{"formula": "Zr6PtBi", "sg": "P4/mmm", "xc": "ML-r2SCAN", "ρ·λ [×10⁻¹⁶ Ω m²]": 17.7}
{"formula": "TiMo2Ga", "sg": "Ama2", "xc": "ML-r2SCAN", "universal anisotropy index A^U": 0.29}
{"formula": "LaNb9Hf2", "sg": "I4_1/amd", "xc": "ML-r2SCAN", "luminous transmittance of a 10 nm thick film [%]": 21.4}
{"formula": "Sn15B2Pd9W8", "sg": "P1", "xc": "ML-r2SCAN", "unscreened plasma energy (minimum over polarisation directions) [eV]": 1.65}